{"compound": "Sc6ZnIn", "space_group": "P4/mmm", "method": "ML-r2SCAN meta-GGA", "best-axis ρλ [×10⁻¹⁶ Ω m²]": 21}